Formula  Symmetry  Case  Functional  Remark  Result
R3m MoS2(0001)/Pm-3m ScF3(110)  -  -  ML-r²SCAN+rVV10 with HSE06 band edges  -  valence-band offset (film minus the substrate) 6.25 eV
I-42m Cu2ZnSiTe4(001)/P4/nmm GdOCl(001) junction  -  -  ML-r²SCAN+rVV10  this method failed a lab check  work of interfacial separation 0.35 J/m2
amorphous As–Se–S (38 at.% As, 54 at.% Se and 8 at.% S)  -  -  ML-r²SCAN+rVV10  a learned potential made the glass  Young's modulus (Y) 14.7 GPa
rhombohedral LaPd2Sb(0001)  R-3m  -  ML-r²SCAN  -  workfunction 2.11 eV
junction between InxAl1−xSb (x = 0.0625) and Al0.75Ga0.25As0.875P0.125 (substrate: In0.125Al0.875Sb(001))  -  -  ML-HSE06+SOC  this method failed a lab check  conduction-band offset (second layer minus the first layer) -0.85 eV
P63/mmc Ti2GaC(0001)/F-43m MnRuAs(110) interface  -  -  ML-r²SCAN+rVV10 with HSE06 band edges  this method failed a lab check  n-type SBH 0.52 eV
Pnma NiGe(101)/Pnma NdRhO3(100) junction  -  -  ML-r²SCAN+rVV10  this method failed a lab check  work of interfacial separation 2.26 J/m2
largely disordered PtTi on amorphous HfO2  -  -  ML-r²SCAN  a learned potential made the glass; this method failed a lab check  gate electrode EWF 3.86 eV
ZrSi on AlN(0001)  -  -  ML-r²SCAN with HSE06 band edges  this method failed a lab check  n-type SBH 2.51 eV
orthorhombic Er3Ag2In9  Immm  -  ML-r²SCAN  -  bulk elastic modulus 68 GPa
monoclinic KGaS3  P21/c  -  ML-r²SCAN and r²SCAN+rVV10  -  static k value 8.2
monoclinic C4H6N10  P21/c  -  ML-HSE  -  predicted bandgap energy 4.20 eV
amorphous Zn71Sn17W12 oxide  -  -  ML-r²SCAN+rVV10  a learned potential made the glass  Young's modulus (Y) 93 GPa
Rb10Mo3Pd5W2S20  P4/mnc  -  ML-HSE  -  ε∞ 4.59
K2NaRhF6  Fm-3m  (111) surface, from the bulk band edges  ML-r²SCAN  -  ionization potential (IP) 4.23 eV
rhombohedral La5Ni2Cu(10-11)  R-3m  -  ML-r²SCAN  -  surface energy 0.74 J/m2
amorphous HfSiO4 with a ReTi metal gate  -  -  ML-r²SCAN  a learned potential made the glass  unrelaxed work of separation 2.62 J/m2
ScGaN2  P63mc  (11-20) surface  ML-r²SCAN+rVV10  -  ionization potential (IP) 4.83 eV
monoclinic KBr2Cl  Cm  -  ML-r²SCAN  -  high-frequency dielectric constant ε∞ (r2SCAN) 3.55
orthorhombic K2NaAlAs2  Ibam  temperature: 300  ML-r²SCAN  -  r2SCAN-BTE orientationally averaged lattice thermal conductivity at 300 K in the isotopically pure limit 2.26 W/(m K)
Fm-3m AcH2(110)/C2/m Zn2V2O7(111) interface  -  -  ML-r²SCAN+rVV10 with HSE06 band edges  this method failed a lab check  n-type SBH 0.33 eV
cubic CdSe  F-43m  Br incorporated on the Se sublattice (BrSe)  ML-HSE  further charges may be stable  (1+/0) thermodynamic transition level above the valence band edge 1.49 eV
amorphous SiO2 with a crystalline ReNbC2 metal gate  -  -  ML-r²SCAN  a learned potential made the glass; this method failed a lab check  gate electrode EWF 4.13 eV
orthorhombic Mg7Cu8Pt6Au2O21(132)  Imm2  -  ML-r²SCAN  -  surface energy 1.31 J/m2